* hexagonal BeO(10-10)/hexagonal WSe2(0001): ML-r2SCAN+rVV10 with HSE06 band edges valence offset (film less substrate) -3.39 eV
* cubic BaF2(110)/orthorhombic RbO(001), lattice match 2: ML-r2SCAN+rVV10 with HSE06 band edges valence offset (film less substrate) -5.69 eV
* orthorhombic SiB3(010)/tetragonal LaOF(100), lattice match 2: ML-r2SCAN+rVV10 with HSE06 band edges valence offset (film less substrate) 2.48 eV
* Fm-3m LiF(100) on I4/mmm Sr4As2O(001): ML-r2SCAN+rVV10 with HSE06 band edges valence offset (film less substrate) -6.18 eV
* Pnma SrSnO3(001) on I-42d CuInS2(101), fit 2: ML-r2SCAN+rVV10 with HSE06 band edges valence offset (film less substrate) -2.55 eV
* tetragonal CoF2(100)/hexagonal ZnO(10-10): ML-r2SCAN+rVV10 with HSE06 band edges valence offset (film less substrate) -0.05 eV
* rhombohedral KLaTe2(10-14)/orthorhombic BaNb2O6(010): ML-r2SCAN+rVV10 with HSE06 band edges valence offset (film less substrate) 3.37 eV
* trigonal La2O2S(0001)/tetragonal TlInS2(110): ML-r2SCAN+rVV10 with HSE06 band edges valence offset (film less substrate) -0.95 eV
* monoclinic Li3TaO4(001)/monoclinic Y2SiO5(11-1): ML-r2SCAN+rVV10 with HSE06 band edges valence offset (film less substrate) -0.04 eV
* orthorhombic GeSe(100)/rhombohedral RbLaO2(10-14): ML-r2SCAN+rVV10 with HSE06 band edges valence offset (film less substrate) 1.55 eV
* cubic CaTe(100)/orthorhombic Ca2Sn(100): ML-r2SCAN+rVV10 with HSE06 band edges valence offset (film less substrate) -1.88 eV
* Cmcm BaZnOS(011) on Ia-3d Y3Al5O12(100), fit 3: ML-r2SCAN+rVV10 with HSE06 band edges valence offset (film less substrate) 2.17 eV
* I41/a BaMoO4(001) on R-3m Ba3P2O8(0001), fit 2: ML-r2SCAN+rVV10 with HSE06 band edges valence offset (film less substrate) -1.23 eV
* tetragonal SnO2(100)/rhombohedral Bi2Te3(0001), lattice match 2: ML-r2SCAN+rVV10 with HSE06 band edges valence offset (film less substrate) -3.07 eV
* trigonal SrMg2Sb2(0001)/monoclinic AlGa3N4(010) [wurtzite (11-20)]: ML-r2SCAN+rVV10 with HSE06 band edges valence offset (film less substrate) 1.77 eV
* P-43m Cu3TaTe4(110) on Fd-3m Si(100), fit 2: ML-r2SCAN+rVV10 with HSE06 band edges valence offset (film less substrate) -0.24 eV